{"compound": "BaMg2SnS4", "space_group": "I222", "method": "ML-r2SCAN meta-GGA", "m*h,∥c [m_e]": 0.9}
{"compound": "RbK2LuF6", "space_group": "No. 146", "method": "ML-r2SCAN meta-GGA", "m*h,∥c [m_e]": 33}
{"compound": "BeMnSeS", "space_group": "No. 160", "method": "ML-r2SCAN meta-GGA", "m*h,∥c [m_e]": 2.6}
{"compound": "RbNa2MgH5", "space_group": "No. 140", "method": "ML-r2SCAN meta-GGA", "m*h,∥c [m_e]": 1.0}
{"compound": "Cs2GeIF3", "space_group": "No. 107", "method": "ML-r²SCAN+rVV10", "m*h,∥c [m_e]": 5}
{"compound": "LuBi2O4Cl", "space_group": "No. 123", "method": "ML-r2SCAN meta-GGA", "m*h,∥c [m_e]": 1.1}
{"compound": "Sr7MgCo8F40", "space_group": "No. 71", "method": "ML-r2SCAN meta-GGA", "m*h,∥c [m_e]": 23}
{"compound": "CsCa(NO2)3", "space_group": "No. 146", "method": "ML-r2SCAN meta-GGA", "m*h,∥c [m_e]": 6}
{"compound": "ScZnAsO", "space_group": "P4/nmm", "method": "ML-r2SCAN meta-GGA", "m*h,∥c [m_e]": 1.9}
{"compound": "Sr3Ta2Cu4O14", "space_group": "No. 194", "method": "ML-r2SCAN meta-GGA", "m*h,∥c [m_e]": 4}
{"compound": "Sr2LuVO6", "space_group": "No. 148", "method": "ML-r2SCAN meta-GGA", "m*h,∥c [m_e]": 2.1}
{"compound": "BaCa2(AsO4)2", "space_group": "No. 14", "method": "ML-r2SCAN meta-GGA", "m*h,∥c [m_e]": 10}
{"compound": "NaMoIO6", "space_group": "No. 149", "method": "ML-r2SCAN meta-GGA", "m*h,∥c [m_e]": 8}
{"compound": "Mn5Cu6O12", "space_group": "No. 2", "method": "ML-r2SCAN meta-GGA", "m*h,∥c [m_e]": 5}
{"compound": "TlK2PdF5", "space_group": "I41/acd", "method": "ML-r2SCAN meta-GGA", "m*h,∥c [m_e]": 6}
{"compound": "MgCaO2", "space_group": "No. 166", "method": "ML-r²SCAN+U", "m*h,∥c [m_e]": 1.2}
{"compound": "SrWSiN4", "space_group": "No. 173", "method": "ML-r2SCAN meta-GGA", "m*h,∥c [m_e]": 1.8}
{"compound": "SrCu2GeSe4", "space_group": "I-42m", "method": "ML-r2SCAN meta-GGA", "m*h,∥c [m_e]": 0.8}
{"compound": "NaInBr4", "space_group": "No. 112", "method": "ML-r²SCAN+rVV10", "m*h,∥c [m_e]": 4}
{"compound": "La14Ta3Bi7Se24O12", "space_group": "No. 176", "method": "ML-r2SCAN meta-GGA", "m*h,∥c [m_e]": 1.9}
{"compound": "Ba2InPaS6", "space_group": "No. 14", "method": "ML-r2SCAN meta-GGA", "m*h,∥c [m_e]": 1.7}
{"compound": "RaSrTe2", "space_group": "No. 166", "method": "ML-r²SCAN+rVV10", "m*h,∥c [m_e]": 0.6}
{"compound": "K2P2O6", "space_group": "No. 71", "method": "ML-r²SCAN+rVV10", "m*h,∥c [m_e]": 7}
{"compound": "Y2Mg2B2N5Cl", "space_group": "R-3m", "method": "ML-r²SCAN+rVV10", "m*h,∥c [m_e]": 5}